Estimated by a model fitted to DFT

Fm-3m ScSe(100) on I4/mmm Gd2BiO2(001) by estimated r²SCAN+rVV10 => work of separation 1.71 J/m²